Estimates from a network trained on simulations (not simulated directly):

When amorphous Hf65Mg27Sr8 oxynitride with 72% N is calculated with ML-r2SCAN+rVV10 (remark: a learned potential made the glass), the density is 8.08 g/cm³.
We ran ML-r2SCAN+rVV10 on amorphous Al0.5Hf0.38Zr0.12O1.75 (remark: a learned potential made the glass) and found that its density is 6.31 g/cm³.
We ran ML-r2SCAN meta-GGA on B28Ni35Zr37 glass (remark: a learned potential made the glass) and found that its density is 7.02 g/cm³.
When amorphous B0.69Ga0.31O1.5 is calculated with ML-r2SCAN+rVV10 (remark: a learned potential made the glass), the density is 2.86 g/cm³.